At the ML-r²SCAN level, Ta₂Ni₃Pd₃ (space group #2) shows a mean interband ε2 from 800 to 2500 nm of 33.8. According to ML-r²SCAN, FeCo₂Cu (space group #63) has a size of the spin polarisation at Fermi level of 46.8 %.